Surrogate-model predictions

crystal; functional; remark; work of separation [J/m²]
zircon-type YVO4(110) with a Pb(001) overlayer; estimated r2SCAN+rVV10; this method failed a lab check: a work of adhesion's change between two substrates; 0.4
SnO(001)/Nb2Se9(001) stack; estimated r2SCAN+rVV10; -; 0.21